Estimates for ideal, clean interfaces

With ML-estimated r²SCAN+rVV10, we obtain for tetragonal ditantalum boride (001) on top of face-centered cubic aluminum (111) a work of separation of 3.7 J m-2.

Calculations on tetragonal Hf3Te2 (001) on top of tetragonal AlGaAs2 (112) [zincblende (110)] with ML-estimated r²SCAN+rVV10 (remark: this method failed a lab check: work of separation) yield a work of separation of 0.3 J m-2.

Calculations on D0a Cu3Al (100) on top of rhombohedral boron (10-11) with ML-estimated r²SCAN+rVV10 (remark: this method failed a lab check: work of separation) yield a work of separation of 3.4 J m-2.

Calculations on orthorhombic perovskite barium titanate (010) on top of tetragonal thorium oxyselenide (001) with ML-estimated r²SCAN+rVV10 yield a work of separation of 0.4 J m-2.

Calculations on face-centered cubic platinum (111) on top of rhombohedral Sb2Te2Se (0001) with ML-estimated r²SCAN+rVV10 (remark: this method failed a lab check: work of separation) yield a work of separation of 1.4 J m-2.

Calculations on orthorhombic palladium monosilicide (101) on top of hexagonal cobalt (0001) with ML-estimated r²SCAN+rVV10 yield a work of separation of 3.5 J m-2.

Calculations on rhombohedral CaGa2As2 (10-14) on top of cubic sodium selenide (111) with ML-estimated r²SCAN+rVV10 yield a work of separation of 0.5 J m-2.

With ML-estimated r²SCAN+rVV10, we obtain for orthorhombic dimolybdenum carbide (010) on top of body-centered cubic niobium (111) a work of separation of 5.4 J m-2.

Calculations on P63/mmc NiAs(10-10) on P42/mnm TiO2(100) with ML-estimated r²SCAN+rVV10 (remark: this method failed a lab check: work of separation) yield a work of separation of 0.3 J m-2.

Calculations on Fm-3m NbC(100) on Fm-3m LaH2(111) with ML-estimated r²SCAN+rVV10 yield a work of separation of 1.6 J m-2.

With ML-estimated r²SCAN+rVV10, we obtain for Pm-3m Ni3Si(100) on I4/mmm In(001) a work of separation of 3.3 J m-2.

Calculations on body-centered cubic sodium (110) on top of body-centered cubic niobium (100) with ML-estimated r²SCAN+rVV10 yield a work of separation of 1.1 J m-2.

Calculations on tetragonal NbPd3 (101) on top of tetragonal dimolybdenum nitride (100) with ML-estimated r²SCAN+rVV10 yield a work of separation of 4.1 J m-2.

Calculations on tetragonal Pt3Ge (112) on top of hexagonal silicon nitride (10-10) with ML-estimated r²SCAN+rVV10 (remark: this method failed a lab check: work of separation) yield a work of separation of 2.6 J m-2.

Calculations on orthorhombic silver thiophosphate (100) on top of cubic osmium monosilicide (100) with ML-estimated r²SCAN+rVV10 yield a work of separation of 1.8 J m-2.

Calculations on hexagonal zirconium (0001) on top of hexagonal SrPd5 (10-10) with ML-estimated r²SCAN+rVV10 yield a work of separation of 4.8 J m-2.